Rough figures, taken from calculations and perturbed at random

Crystal	Symmetry	Case	Theory	Remark	Result
monoclinic HfO2	-	sulfur-for-oxygen substitution complexed with a niobium-for-hafnium substitution	approximate HSE	Nb_Hf–S_O(+7) may not be converged; a level of Nb_Hf–S_O may be missing	transition level above valence band (+7/+5) 0.68 eV
MgO	Fm-3m	interstitial H next to interstitial H	approximate HSE	-	binding energy (positive if they attract) (between neutral defects) 4.11 eV
wurtzite AlN	P63mc	Ga on Al's site next to Li on Al's site	approximate HSE	-	transition level above valence band (0/-1) 1.17 eV
diamond-cubic Ge	Fd-3m	N on Ge's site next to Si on Ge's site	approximate HSE	-	transition level above valence band (0/-1) 0.56 eV